Estimates for ideal, clean interfaces

Co2MnAl(110) on a ZrIr3(100) substrate / ML-r²SCAN+rVV10 / work of interfacial separation: 5.2 J/m^2
I4/mcm Zr2Ni(101) on Fm-3m LiCl(100) / ML-r²SCAN+rVV10 (remark: this method failed a lab check: work of separation) / work of interfacial separation: 0.64 J/m^2
Mg4Nb2O9(0001) on a ThSe2(001) substrate / ML-r²SCAN+rVV10 / work of interfacial separation: 1.2 J/m^2
TaN(10-11) [P-6m2] on a TiO2(101) [I41/amd] substrate / ML-r²SCAN+rVV10 (remark: this method failed a lab check: work of separation) / work of interfacial separation: 2.79 J/m^2
MoSi2(001) on a PdGe(111) substrate / ML-r²SCAN+rVV10 / work of interfacial separation: 2.65 J/m^2
SiTe2(0001) on a NbSi2(0001) substrate / ML-r²SCAN+rVV10 / work of interfacial separation: 1.42 J/m^2
TiSe2(0001) on a PtS2(0001) substrate / ML-r²SCAN+rVV10 (remark: this method failed a lab check: work of separation) / work of interfacial separation: 0.36 J/m^2
P63/mmc CuAlO2(10-10) on I4/mmm SnF4(001) / ML-r²SCAN+rVV10 / work of interfacial separation: 0.45 J/m^2
P63/mmc Ti2AlN(0001) on P4/nmm BiOCl(001) / ML-r²SCAN+rVV10 (remark: this method failed a lab check: work of separation) / work of interfacial separation: 1.79 J/m^2
Pm-3m Ti3AlC(100) on Fm-3m PaAs(100) / ML-r²SCAN+rVV10 / work of interfacial separation: 3.72 J/m^2
Ti2N(111) on a Pa(110) substrate / ML-r²SCAN+rVV10 / work of interfacial separation: 3.74 J/m^2
NbRh3(110) on a PrMg(110) substrate / ML-r²SCAN+rVV10 / work of interfacial separation: 3.94 J/m^2
TaO2(100) on a Nb3Sn(111) substrate / ML-r²SCAN+rVV10 / work of interfacial separation: 2.04 J/m^2
NbGe2(0001) on a Pd5B2(100) substrate / ML-r²SCAN+rVV10 / work of interfacial separation: 3.19 J/m^2
Cu2CdGeTe4(001) on a CaSe(100) substrate / ML-r²SCAN+rVV10 / work of interfacial separation: 0.63 J/m^2
Te2SO7(010) on a cubic PbTiO3(100) substrate / ML-r²SCAN+rVV10 / work of interfacial separation: 0.2 J/m^2